Machine-learning estimates, not calculations

Within ML-estimated HSE06 hybrid DFT, the O_C–Cl_Si center in 4H-carborundum in P6_3mc is found to have a complex binding energy for (Cl_Si-O_C)[+1] formed from Cl_Si[0] + O_C[+1] (positive if bound) of 3.3 eV.